crystal & space group & functional & estimated bandgap energy [eV] \\
\hline
K2SiOSe2 & C2/m & ML-HSE06 & 3.85 \\
BaAgS2 & P4/mmm & ML-HSE06 & 0.00 \\